Crystal  Method  Interfacial energy σ [J m⁻²]
AlGaAs2(110)–Nb5Si3 interface  ML-DFT (r2SCAN)  1.32